crystal & symmetry & method & cohesive energy [eV/atom] \\
\hline
LaPtAuIn2 & P4/nmm & ML-r2SCAN & 4.3 \\
monoclinic Sc-Zr-Be-Pt compound ScZr₅Be₂Pt₁₀ & P2/m & ML-r2SCAN & 6.5 \\
tetragonal LaNpCd₂Sb₂O₂ & P4mm & ML-r2SCAN & 4.5 \\
Pd8Cu2Mn & C2/m & ML-r2SCAN & 4.2 \\
cubic Ti₂₀Zr₇N₂₆ (titanium zirconium nitride) & Fm3̄m & ML-r2SCAN & 6.8 \\
La5Sc6Al3Zn15Ag2Pt12 & R-3m & ML-r2SCAN & 4.4 \\
orthorhombic TiTaSi (titanium tantalum silicide) & Pnma & ML-r2SCAN & 6.5 \\
hexagonal Ge₂MgB & P6̄m2 & ML-r2SCAN & 3.8 \\
tetragonal Mn₁₅Nb₂CrGe₁₅Se₁₆S₃ & P4/n & ML-r2SCAN & 3.8 \\
triclinic C₁₆H₂₄N₆O₈ & P1̄ & ML-r²SCAN+rVV10 & 4.7 \\
monoclinic C₂₀H₃₂O₆ & C2 & ML-r²SCAN+rVV10 & 4.6 \\
monoclinic In₂Ge₂Sb₆As₄Pd₂₁Pt & C2/m & ML-r2SCAN & 4.0 \\
triclinic N₂₂H₃₀O₄Se₂Si₂ & P1̄ & ML-r²SCAN+rVV10 & 3.8 \\
orthorhombic KMnIn₂P₃ (potassium manganese indium phosphide) & Ama2 & ML-r2SCAN & 3.2 \\
triclinic InCo₂AlO₆ (indium cobalt aluminum oxide) & P1̄ & ML-r2SCAN & 5.2 \\
triclinic BaB₂Se₂S₆ & P1̄ & ML-r²SCAN+rVV10 & 4.2 \\